a-TaBN (atomic ratio Ta:B:N = 18:55:27, ρ = 2.433 g/cm³); ML-r2SCAN+rVV10 (remark: a learned potential made the glass); modulus of elasticity in tension 272 GPa
gallium vanadate (space group Cmcm), Cl incorporated on the O sublattice (Cl_O), optimal growth conditions for forming the defect; ML-r2SCAN with HSE06 band edges (remark: further charges may be stable); defect formation enthalpy with the Fermi energy at midgap 1.47 eV